Estimates, from a fitted model

Columns: ML-estimated bandgap [eV]; ML-estimated mean atomic volume [Å³]; ML-estimated ε_0; ML-estimated high-frequency dielectric constant; ML-estimated bulk modulus [gigapascals]
Mg3P1.3N0.7O8: 5.91 11.46 6.3 2.43 88
Rb3Ho3Zn3As2S14: 2.61 24.7 10.7 4.87 31.8
GeSe0.04S1.96: 3.37 24.8 7.7 5.1 20.0
Cd2K4As2S7: 2.77 26.8 9.2 4.25 21.2
Nd4Ge3Se12: 1.52 25.6 15.8 8.0 50
Cu(Bi19O29)2: 2.59 16.57 34.6 5.9 57
MgBaGeSe4: 2.48 28.8 10.3 5.3 30.2
GeO4S: 5.72 13.70 7.0 2.95 20.9
La2CrBr2O11: 3.12 15.11 10.4 3.70 53
Bi4IF3S4: 1.50 22.8 58 8.3 35.4
AlDy3S6 (Cmc21): 2.99 22.4 12.9 5.7 77
MoLaN3: 1.08 12.87 39.7 11.9 161
B2Hf2O7: 6.05 10.08 12.4 3.72 223
Ba3Co3Pb2ClO8.55S0.45: 2.00 17.36 14.7 4.29 65
CdLaPO: 1.97 19.93 23.8 8.4 86
Ca4Ni5Te2.85V0.15O18: 2.88 11.69 10.9 3.67 141
Ga2AgAsTe2: 0.94 27.2 12.3 10.1 49.7
Al0.92In0.08As: 2.23 23.0 10.5 8.3 73
Ga1.68Sb0.32Se0.3: 0.75 22.7 24.8 16.7 50.1
Na2In1.96Ga0.04SnSe6: 2.20 29.4 9.6 5.3 19.7
LaV2YO8: 3.45 13.98 11.8 3.96 114
Fe0.81Ga2.19O4: 2.80 10.62 11.5 3.76 196
Ba3Sb2Se9 (P21/c): 1.54 30.5 15.5 7.2 25.4
NaSrCl0.85F0.15O: 5.52 18.87 9.5 2.77 49.1